Neural-network predictions for possibly hypothetical materials (not calculations).

| Compound | Space group | System | Method | Remark | Result |
|---|---|---|---|---|---|
| amorphous Ti<sub>0.45</sub>Mg<sub>0.43</sub>Si<sub>0.12</sub>O<sub>1.57</sub> | - | - | ML-hybrid DFT (HSE06) | a learned potential made the glass | estimated E<sub>g</sub> (with band tails) 4.30 eV |
| BaAgCl4 | Cmc21 | - | ML-r2SCAN+rVV10 | - | K<sub>0</sub> 27.4 GPa |
| HfPt8 | I4/mmm | (110) surface | ML-DFT (PBEsol) | - | surface energy σ 2.07 J/m² |
| O<sub>16</sub>Sn<sub>5</sub>Sr<sub>4</sub>Zr | Cm | Sn vacancy defect (v<sub>Sn</sub>) | ML-hybrid DFT (HSE06) | further charges may be stable | charge-state transition level (0/1-) referenced to the VBM 1.94 eV |